Estimated by a model fitted to DFT

B2 HoHg (111) covered by orthorhombic PdGe (101) by ML-estimated r²SCAN+rVV10 -> work of separation 2.69 J/m²
hexagonal WSe2 (0001) covered by hexagonal Sc5Si3 (10-10) by ML-estimated r²SCAN+rVV10 (remark: this method failed a lab check: work of separation) -> work of separation 1.17 J/m²
Pnma Ca2Ge(100) on F-43m BP(110) by ML-estimated r²SCAN+rVV10 -> work of separation 1.12 J/m²
hexagonal Ti (10-10) covered by β-Ta2N (11-2-1) by ML-estimated r²SCAN+rVV10 -> work of separation 4.79 J/m²